Estimates for ideal, clean interfaces

According to estimated r2SCAN+rVV10, Fm-3m KBr(100) on P-31m CaSb2O6(10-12) has a work of separation of 0.42 J/m².
At the estimated r2SCAN+rVV10 level, a film of cubic Ni3Ge (110) on cubic Ge (110) (remark: this method failed a lab check: work of separation) shows a work of separation of 3.66 J/m².
At the estimated r2SCAN+rVV10 level, a film of hexagonal NbN (10-10) on tetragonal BaTe2 (100) (remark: this method failed a lab check: work of separation) shows a work of separation of 0.64 J/m².
According to estimated r2SCAN+rVV10, a film of orthorhombic Cu3Al (001) on orthorhombic SrCaGe (001) (remark: this method failed a lab check: work of separation) has a work of separation of 1.83 J/m².